Values estimated by a neural network for materials that may not exist (not calculations).

Crystal & Space group & Theory & Remark & Result \\
\hline
AuAg$_{2}$YS$_{3}$ & No. 11 & ML-r²SCAN+rVV10 & - & shear modulus G 16.0 GPa \\
Ni$_{2}$Si/SiGe(110) interface & - & ML-r²SCAN with HSE06 band edges & this method failed a lab check & electron barrier height 0.64 eV \\
film of ScGe$_{2}$(010) (Cmcm) on CdTe(111)B (F-43m) & - & ML-r²SCAN+rVV10 & this method failed a lab check & ideal work of separation (W$_{sep}$) 1.29 J m-2 \\
In$_{5}$Zr$_{6}$Hf$_{4}$F$_{55}$ & No. 2 & ML-r²SCAN+U & - & hole effective mass 30.6 m₀ \\